A fitted model's guesses for materials that may not exist.

Calculations on ordered Ba₀.₅Sr₀.₅In₂I₄ (I4̄, No. 82) with ML-r²SCAN+rVV10 yield a cohesive energy of 3.00 eV atom⁻¹. Calculations on Sc4In2Al5 (P2/m) with ML-r²SCAN yield a cohesive energy of 3.96 eV atom⁻¹. Calculations on Yb₈Ge₅P (I4̄, No. 82) with ML-r²SCAN yield a cohesive energy of 3.76 eV atom⁻¹. Calculations on AcSrPO (P-1) with ML-r²SCAN yield a cohesive energy of 5.23 eV atom⁻¹. With ML-r²SCAN+rVV10, we obtain for C₆H₁₄Cl₆Nb₂Pt (R3̄m, No. 166) a cohesive energy of 4.22 eV atom⁻¹. With ML-r²SCAN+rVV10, we obtain for K₆YAg₁₁Te₆ (Pc, No. 7) a cohesive energy of 3.01 eV atom⁻¹. Calculations on SnZrF₆ (P1̄, No. 2) with ML-r²SCAN+rVV10 yield a cohesive energy of 5.26 eV atom⁻¹. With ML-r²SCAN, we obtain for Pd₂CuZn₂Al (Pmc2₁, No. 26) a cohesive energy of 3.61 eV atom⁻¹. With ML-r²SCAN+rVV10, we obtain for MgIn2SnSe4 (I-42m) a cohesive energy of 3.34 eV atom⁻¹. With ML-r²SCAN, we obtain for BaLaZn5Sn5 (R-3m) a cohesive energy of 2.73 eV atom⁻¹. With ML-r²SCAN, we obtain for CuIrPtAuO₆ (R3, No. 146) a cohesive energy of 4.22 eV atom⁻¹. With ML-r²SCAN, we obtain for PdMg4 (P-421c) a cohesive energy of 2.49 eV atom⁻¹. Calculations on Ba6Ca9Cr2Ir (Pm) with ML-r²SCAN yield a cohesive energy of 2.50 eV atom⁻¹. With ML-r²SCAN+rVV10, we obtain for Na₆IBr₅ (C2/m, No. 12) a cohesive energy of 3.04 eV atom⁻¹. With ML-r²SCAN+rVV10, we obtain for Ca21La7ZnNi15 (P-1) a cohesive energy of 3.55 eV atom⁻¹. With ML-r²SCAN, we obtain for SrTaN2 (P4/nmm) a cohesive energy of 6.16 eV atom⁻¹.